Provenance: each value below was estimated by a machine-learned model emulating the named method, and none was calculated or measured. Some random noise has been added.

Result for a complex of a Ru interstitial and a S interstitial in α-SnO, estimated hybrid DFT (HSE06) level, binding energy (positive if they attract) (between neutral defects): 0.7 eV.
Within the estimated DFT (r2SCAN) approximation, the work of separation after relaxation for the Na(110)/baddeleyite-structured ZrO2(111) interface with an amount of N equivalent to 0.50 ML (remark: not checked against measurements) takes the value about 0.18 J m-2.
At the estimated hybrid DFT (HSE06) level, the complex binding energy (> 0 is attractive) for neutral defects for a Ca–Fe defect pair (Ca(Si)–Fe(Si)) in zinc blende Si₀.₅Ge₀.₅ (an ordered alloy) is 1.1 eV.
With the estimated hybrid DFT (HSE06) functional, the Eb for neutral defects (positive = bound) for a Cu atom occupying a Sc lattice site complexed with interstitial Mo (Cu_{Sc}–Mo_{i}) in cubic scandium oxide works out to 5.72 eV.
System: an interstitial Pt atom placed at the amorphous Y0.9Hf0.1O1.55-on-SiGe3(001) interface (remark: an idealized interface; a learned potential made the glass); functional: estimated DFT (r2SCAN); segregation energy per atom (most stable interface position minus a position inside the semiconductor): 0.16 eV.
The bulk-to-interface transfer energy (dopant energy at the best interface site minus that in the semiconductor) obtained with estimated DFT (r2SCAN) for an interstitial Nb atom at an interface site in the Au/Si(001) stack (remark: an idealized interface) is -1.37 eV.
Turning to a complex of one vacancy and one Be and three C on adjoining lattice sites in Ge, the estimated hybrid DFT (HSE06) total neutral-cluster binding energy amounts to 1.0 eV.
Applied to the Be-on-Si substitution at the junction of Pt3Si (cementite type) and SiGe(001) (remark: an idealized interface), estimated DFT (r2SCAN) gives the dopant segregation energy as about -1.2 eV.
According to estimated DFT (r2SCAN), the relaxed work of separation for the Sn(100)/Sc-terminated ScB2(0001) interface with a sheet density of 1.1e15 N atoms per cm² (remark: not checked against measurements) equals 2.1 J m-2.
Estimated DFT (r2SCAN) predicts the segregation energy (minimum dopant energy over interface sites minus its energy within the semiconductor) for the W5Si3 (W5Si3 type)/Si(111) interface with an interstitial Cu atom (remark: an idealized interface) to be -1.9 eV.
This section concerns a pair made of a F interstitial defect and an O interstitial defect in ZnTe (F-43m, no. 216), whose binding energy of the complex (positive = bound) for neutral pair from neutral constituents in estimated hybrid DFT (HSE06) is about 1.2 eV.
For a cluster of four C substituted next to a vacancy in silicon-I after capturing an extra S atom between lattice sites, the estimated hybrid DFT (HSE06) interstitial binding energy (relative to the existing neutral cluster and a distant neutral interstitial, positive if bound) is about 2.67 eV.
If estimated DFT (r2SCAN) is used for the Mn_i defect in the interfacial region of Sr (fcc)/Si(110) (remark: an idealized interface), the resulting bulk-to-interface transfer energy (dopant energy at the best interface site minus that in the semiconductor) is about -2.3 eV.
